These calculated values have been blurred a little, so none is exact.

Checked the approximate r²SCAN top of the highest hop in which the guest moves for diffusion of the Cl_F-v_F complex in fluorite-type calcium fluoride (charge state +1) and got 0.79 eV.
The approximate r²SCAN number for the migration barrier (in all three dimensions) of Ni migration by the vacancy mechanism in TiN (Fm-3m, rock-salt, on Ti's site, paired with a vacancy of Ti) is about 1.9 eV.
Density functional theory with approximate r²SCAN puts the valence band offset (InAs less GaSb) for the interface of InAs grown on (001) GaSb at -0.36 eV.
Checked the approximate r²SCAN shift of the band offsets (InAs less GaSb) for interfacial Ga-site Sc in the InAs/GaSb(001) heterostructure (1.33×10¹⁴ per cm²) and got about 0.0 eV.
Within the approximate r²SCAN approximation, the binding energy (positive if they attract) (C_Al(-3) + Si_Al(0) → C_Al–Si_Al(-3)) for a C substitutional on Al complexed with a Si substitutional on Al in sapphire (alumina) (remark: C_Al–Si_Al(-3) has rearranged away from the named sites; the host may rearrange around C_Al–Si_Al(-3); the host may rearrange around C_Al(-3)) takes the value 3.94 eV.
For a system consisting of substitutional Pb on Ge or Si sites at the Si0.75Ge0.25/Si(001) interface (1.69×10¹⁴ per cm²) (remark: the alloy is an ordered stand-in), the approximate HSE segregation energy (from the interior of Si) is about 0.00 eV.
